Learned estimates of DFT results for materials that may not exist (not simulated directly).

Rb₂PdC₂ (101̄0) (space group P3̄m1, no. 164), from the bulk band edges / ML-r2SCAN meta-GGA / ionization potential 2.08 eV
Na₆MnS₄ (112̄0) (space group P6₃mc, no. 186), from the bulk band edges / ML-HSE06 hybrid DFT / ionization potential 3.73 eV
Ba2Mg2Bi2O (space group I4/mmm), (001) surface, from the bulk band edges / ML-HSE06 hybrid DFT / ionization potential 2.58 eV
VFe3NiAgF15 (space group C2/c), (011) surface, from the bulk band edges / ML-r²SCAN+U / ionization potential 7.24 eV
CdGeO₃ (cadmium metagermanate) (space group R3̄, no. 148), (011̄2) surface plane, from the bulk band edges / ML-HSE06 hybrid DFT / ionization potential 7.70 eV
O12F12Au3N2Sb (space group P-1), (001) surface, from the bulk band edges / ML-HSE06 hybrid DFT / ionization potential 9.64 eV
NaPO₃ (sodium metaphosphate) (space group P2₁/c, no. 14), (001) surface plane, from the bulk band edges / ML-r²SCAN+U / ionization potential 7.62 eV
FeMnTe₂ (110) (space group I4̄2d, no. 122), from the bulk band edges / ML-r²SCAN+rVV10 / ionization potential 5.11 eV
CdI₂ (cadmium diiodide) (space group P3̄m1, no. 164), (112̄0) surface plane, from the bulk band edges / ML-HSE06 hybrid DFT / ionization potential 6.78 eV
As₂Te₃ (diarsenic tritelluride) (space group P2₁/c, no. 14), (010) surface plane, from the bulk band edges / ML-HSE06 hybrid DFT / ionization potential 5.00 eV
Cs₃VO₃S (013) (space group P2₁/m, no. 11), from the bulk band edges / ML-HSE06 hybrid DFT / ionization potential 4.73 eV
RbGaO₂ (021) (space group Pbca, no. 61), from the bulk band edges / ML-HSE06 hybrid DFT / ionization potential 6.06 eV
CMnAs₃O₇ (201) (space group Cmme, no. 67), from the bulk band edges / ML-r²SCAN+U / ionization potential 5.92 eV
TlScSe₂ (101̄4) (space group R3̄m, no. 166), from the bulk band edges / ML-HSE06 hybrid DFT / ionization potential 4.21 eV
PbVO₃F (001) (space group Pnma, no. 62), from the bulk band edges / ML-r²SCAN+rVV10 / ionization potential 6.92 eV
ZrGeO4 (space group I41/a), (101) surface, from the bulk band edges / ML-r2SCAN meta-GGA / ionization potential 7.05 eV
ordered CdTe₀.₅S₀.₅ (001) (space group I4̄2m, no. 121), from the bulk band edges / ML-HSE06 hybrid DFT / ionization potential 5.71 eV
Zn3MoN4 (space group Pmn21), (110) surface, from the bulk band edges / ML-r2SCAN meta-GGA / ionization potential 5.61 eV
Ga3GdO6 (space group P-1), (101) surface, from the bulk band edges / ML-HSE06 hybrid DFT / ionization potential 8.24 eV
SnRuF₆ (11̄0) (space group P1̄, no. 2), from the bulk band edges / ML-r2SCAN meta-GGA / ionization potential 6.42 eV
ZnSbF7 (space group P-1), (102) surface, from the bulk band edges / ML-HSE06 hybrid DFT / ionization potential 11.56 eV
Tl₇H₃₀C₁₄O₁₈ (101) (space group P2₁, no. 4), from the bulk band edges / ML-r²SCAN+rVV10 / ionization potential 5.69 eV
BeSe₂O₅ (110) (space group Pbcn, no. 60), from the bulk band edges / ML-r2SCAN meta-GGA / ionization potential 6.98 eV
K₆Si₂O₇ (102̄) (space group P2₁/c, no. 14), from the bulk band edges / ML-HSE06 hybrid DFT / ionization potential 4.35 eV
ordered Cd₀.₂Zn₀.₈Se (100) (space group I4̄, no. 82), from the bulk band edges / ML-r2SCAN meta-GGA / ionization potential 5.94 eV
Li₃SrCuTe₃ (0001) (space group R3m, no. 160), from the bulk band edges / ML-r²SCAN+rVV10 / ionization potential 3.88 eV
Cd₂GaBiO₆ (100) (space group P2₁/c, no. 14), from the bulk band edges / ML-HSE06 hybrid DFT / ionization potential 7.81 eV
Zn₃Sb₄O₆F₆ (100) (space group I4̄3m, no. 217), from the bulk band edges / ML-HSE06 hybrid DFT / ionization potential 7.90 eV
PtSe (100) (space group P4₂/mmc, no. 131), from the bulk band edges / ML-r2SCAN meta-GGA / ionization potential 5.71 eV
Mg₄TeO₇ (110) (space group F4̄3m, no. 216), from the bulk band edges / ML-HSE06 hybrid DFT / ionization potential 7.11 eV
K₂PdB₂ (110) (space group Cmcm, no. 63), from the bulk band edges / ML-HSE06 hybrid DFT / ionization potential 2.26 eV
ZnS₂ (zinc disulfide) (space group Pmma, no. 51), (111) surface plane, from the bulk band edges / ML-r2SCAN meta-GGA / ionization potential 5.24 eV